non-crystalline 43.1Nb2O5·40.4La2O3·16.5HfO2 by ML-r2SCAN+rVV10 (remark: a learned potential made the glass) → energy of formation -3.38 eV per atom
non-crystalline Si0.83Ba0.17O0.22N1.073 by ML-r2SCAN+rVV10 (remark: a learned potential made the glass) → energy of formation -1.45 eV per atom
a-Nb46Sn27As27 by ML-r2SCAN+rVV10 (remark: a learned potential made the glass) → energy of formation -0.13 eV per atom
amorphous C94Sn6 oxide by ML-r2SCAN+rVV10 (remark: a learned potential made the glass) → energy of formation -2.03 eV per atom
amorphous Si64Zn16Hf13Nb7 oxide by ML-r2SCAN+rVV10 (remark: a learned potential made the glass) → energy of formation -2.89 eV per atom
non-crystalline Si0.88Al0.12O0.384N1.038 by ML-r2SCAN+rVV10 (remark: a learned potential made the glass) → energy of formation -1.54 eV per atom
non-crystalline 77.3TeO2·22.7Sc2O3 by ML-r2SCAN+rVV10 (remark: a learned potential made the glass) → energy of formation -1.97 eV per atom
a-Cu48Ni39Si13 by ML-r2SCAN (remark: a learned potential made the glass) → energy of formation -0.08 eV per atom
amorphous Al51Si29Zr20 oxide by ML-r2SCAN+rVV10 (remark: a learned potential made the glass) → energy of formation -3.21 eV per atom
amorphous Ga28Al26In24As22 oxide by ML-r2SCAN+rVV10 (remark: a learned potential made the glass) → energy of formation -2.18 eV per atom
non-crystalline 97GeO2·3SiO2 by ML-r2SCAN+rVV10 (remark: a learned potential made the glass) → energy of formation -1.74 eV per atom
a-Ni66Ir30Hf4 by ML-r2SCAN (remark: a learned potential made the glass) → energy of formation 0.07 eV per atom
non-crystalline Lu12Sb17Te16Se55 by ML-r2SCAN+rVV10 (remark: a learned potential made the glass) → energy of formation -0.43 eV per atom
amorphous Si61Zn23Ir16 oxide by ML-r2SCAN+rVV10 (remark: a learned potential made the glass) → energy of formation -2.55 eV per atom
non-crystalline Al0.62Hf0.2Si0.18O1.381N0.206 by ML-r2SCAN+rVV10 (remark: a learned potential made the glass) → energy of formation -2.99 eV per atom
non-crystalline Si6Te94 by ML-r2SCAN+rVV10 (remark: a learned potential made the glass) → energy of formation 0.12 eV per atom
non-crystalline 57.4Al2O3·36.1MgO·6.6P2O5 by ML-r2SCAN+rVV10 (remark: a learned potential made the glass) → energy of formation -3.11 eV per atom
non-crystalline 20.5Ta2O5·41SiO2·30.8HfO2·7.7Al2O3 by ML-r2SCAN+rVV10 (remark: a learned potential made the glass) → energy of formation -3.16 eV per atom
non-crystalline Ge22Si35Se43 by ML-r2SCAN+rVV10 (remark: a learned potential made the glass) → energy of formation -0.13 eV per atom
amorphous B58Cu17K13Al12 oxide by ML-r2SCAN+rVV10 (remark: a learned potential made the glass) → energy of formation -2.42 eV per atom
non-crystalline 52.2Nb2O5·21.7In2O3·26.1HfO2 by ML-r2SCAN+rVV10 (remark: a learned potential made the glass) → energy of formation -2.79 eV per atom
a-Co78Zr7Mo6Ge9 by ML-r2SCAN (remark: a learned potential made the glass) → energy of formation 0.05 eV per atom
amorphous Sb8Se87Te5 by ML-r2SCAN+rVV10 (remark: a learned potential made the glass) → energy of formation 0.06 eV per atom
non-crystalline Si38C40N22 (density 2.934 g/cm³) by ML-r2SCAN+rVV10 (remark: a learned potential made the glass) → energy of formation -0.13 eV per atom
non-crystalline La0.87Zn0.13O1.08N0.237 by ML-r2SCAN+rVV10 (remark: a learned potential made the glass) → energy of formation -3.02 eV per atom
non-crystalline 45.9SiO2·44.8TiO2·9.3B2O3 by ML-r2SCAN+rVV10 (remark: a learned potential made the glass) → energy of formation -2.99 eV per atom
amorphous Ba3Se64Te33 by ML-r2SCAN+rVV10 (remark: a learned potential made the glass) → energy of formation 0.04 eV per atom
non-crystalline Sb38Se26S36 by ML-r2SCAN+rVV10 (remark: a learned potential made the glass) → energy of formation -0.19 eV per atom
non-crystalline Cu52Si48 by ML-r2SCAN (remark: a learned potential made the glass) → energy of formation 0.14 eV per atom
amorphous Mo52B39Pb9 by ML-r2SCAN (remark: a learned potential made the glass) → energy of formation 0.04 eV per atom
amorphous Si44Nb29Co27 oxide by ML-r2SCAN+rVV10 (remark: a learned potential made the glass) → energy of formation -2.69 eV per atom
amorphous Ga44In56 by ML-r2SCAN+rVV10 (remark: a learned potential made the glass) → energy of formation 0.06 eV per atom